Estimated by a model fitted to DFT

monoclinic ZrO2 (space group P21/c), F_i-Ni_i complex; surrogate HSE06; complex binding energy for total charge +2: 0.57 eV
zincite (ZnO), interstitial Co paired with a N_i interstitial; ML-predicted HSE06 (remark: shallow levels aren't counted); transition level for +1/0 relative to the VBM: 1.91 eV
wurtzite AlN, Sb on the Al site beside a Be_Al substitution; surrogate HSE06; binding energy (positive if they attract) (between neutral defects): 3.34 eV
HfZrO4 (space group Pc), substitutional Ti on the Hf site directly beside Be at a site normally held by Zr, an ordered alloy; estimated HSE06; pair binding energy (Be_Zr(-2) + Ti_Hf(-2) → Be_Zr–Ti_Hf(-4)): -0.38 eV
rhombohedral LaAlO3 (space group R-3c), Nb-on-Al substitution in the first coordination shell of H at an interstitial site; surrogate HSE06; binding energy (attraction positive) for Nb_Al(0) + H_i(-1) → Nb_Al–H_i(-1): 0.65 eV
Al2O3, W substituting Al and migrating via a Al vacancy with charge 0, corundum; ML-predicted r2SCAN; migration energy: 3.01 eV
alpha-GaN, complex of a Ga atom at an interstitial site and interstitial O; ML-predicted HSE06; energy lowering upon pairing, Ga_i(+3) + O_i(0) → Ga_i–O_i(+3): 1.11 eV
monoclinic HfO2, complex of interstitial copper and an extra, interstitial hydrogen atom; estimated HSE06 (remark: shallow levels aren't counted); E(0/-2) − E_VBM: 5.2 eV
zinc-blende SiGe (space group F-43m), Ag_Ge-Li_i complex, an ordered alloy; estimated HSE06; E_B (neutral): 1.36 eV
cubic GaAs, nearest-neighbour pair of Na at an interstitial site and the Cu_i defect; surrogate HSE06; energy released by the reaction Cu_i(+1) + Na_i(+1) → Cu_i–Na_i(+2): -0.13 eV
2H-MoS2 (space group P63/mmc), Mg in place of one Mo atom next to substitutional Ta on the Mo sublattice; estimated HSE06; complex binding energy with E_F at the conduction band's bottom: -1.3 eV
zinc-blende ZnSe, nearest-neighbour pair of Lu on the Zn sublattice and one Ca atom in place of a host Zn atom; ML-estimated HSE06; charge-conserving binding energy for Ca_Zn(0) + Lu_Zn(+1) → Ca_Zn–Lu_Zn(+1): 0.02 eV